Learned estimates of DFT results (not simulated directly).

[ML-HSE06 hybrid DFT] ordered GaSb₀.₅P₀.₅ (space group P-4m2): static permittivity = 13.3
[ML-r2SCAN+U] SrCaCr₄O₈ (space group Cmcm): static permittivity = 13.5